Throughout this document, values are a machine-learned model's estimates of what the named functional would produce, not calculations or measurements. Some random noise has been added.

With ML-HSE06, the E_bind (> 0 is attractive) for neutral pair from neutral constituents for Be on C's site next to Se on C's site in C (Fd-3m) is 6.8 eV.
Evaluating the vacancy-dopant cluster binding energy (amount by which the neutral cluster lies below all its isolated neutral parts) for a vacancy whose nearest neighbours include one C and two Se in diamond-cubic Ge (Fd-3m) with ML-HSE06 gives about 4.6 eV.
For one Mo atom in an interstitial position attached to a single Al2V defect in diamond-cubic Ge (Fd-3m), the interstitial binding energy (relative to the existing neutral cluster and a distant neutral interstitial, positive if bound) expected from ML-HSE06 is about 2.2 eV.
Based on ML-HSE06, the pairing energy (neutral pair from neutral constituents, positive means attraction) for the complex formed by a Bi substitutional on N and Zr in an interstitial position in β-Si₃N₄ (P6₃/m) is estimated at -0.66 eV.
When the complex formed by an interstitial Pd atom and a substitutional W atom in diamond cubic silicon is treated with ML-HSE06, the association energy (neutral defects, positive = bound) is 2.6 eV.
Based on ML-r2SCAN, the work of separation (relaxed separated slabs minus the joined interface, per unit area, with the impurity on its preferred side) for Cu3Au(111) deposited over F at 9.2 atoms per nm² on IrO2(101) (remark: not checked against measurements) is estimated at 1.5 J m⁻².
As for Pd(001) on MoO2(100) with 9.1 atoms of S per square nanometre between them (remark: this method has passed no lab check, and failed one on pairs that react), the relaxed film-substrate work of separation with ML-r2SCAN+rVV10 comes out at about 1.12 J m⁻².
When a single N interstitial where CaGe2 (CaSi2 type) meets Si(111) (remark: an idealized interface) is treated with ML-r2SCAN, the interfacial segregation energy is -2.4 eV.
For the complex binding energy (energy released on pairing) for neutral pair from neutral constituents of the nitrogen interstitial adjacent to the lanthanum vacancy in A-lanthanum oxide, ML-HSE06 yields about 2.17 eV.
This section concerns substitutional bismuth on the titanium site paired with substitutional fluorine on the oxygen site in anatase (TiO<sub>2</sub>), whose binding energy of the complex (neutral defects, energy cost of separating the pair) in ML-HSE06 is 1.65 eV.
The value we adopt for the ML-r2SCAN+rVV10 relaxed adhesion energy (work per area to split the interface, minimized over which surface keeps the impurity) of a film of TiN(001) on NaCl(001) with Cl at a dose of 3.9e14 cm^-2 at the interface (remark: this method failed a lab check: a work of adhesion's change between two substrates) is 0.2 J m⁻².
For interstitial Fe at the junction of Ni3Ge and SiGe(001) (remark: an idealized interface), the ML-r2SCAN dopant segregation energy is -1.8 eV.
Using ML-r2SCAN, we find that the interfacial work of separation (both surfaces relaxed, impurity retained by the one that binds it more strongly) for the Ir(111)-on-Ta2O5(111) interface carrying 0.50 ML of F (remark: not checked against measurements) is about 1.2 J m⁻².
Density functional theory with ML-r2SCAN puts the segregation energy (minimum dopant energy over interface sites minus its energy within the semiconductor) for S occupying one Si site at the Si(111) face beneath a layer of PtGa2 (remark: an idealized interface) at -1.9 eV.
The entry for the Ta5Si3/Ge(001) interface with substitutional Al (remark: an idealized interface) records the ML-r2SCAN dopant segregation energy as -1.0 eV.
The ML-HSE06 pairing energy (neutral pair from neutral constituents, > 0 is attractive) for the Zr_{Si}-Co_{Si} complex in silicon-I is about 1.84 eV.
If ML-HSE06 is used for P on Si's site next to interstitial Ti in diamond cubic Si (Fd-3m), the resulting pair binding energy (energy cost of separating the pair) for neutral pair from neutral constituents is 0.74 eV.
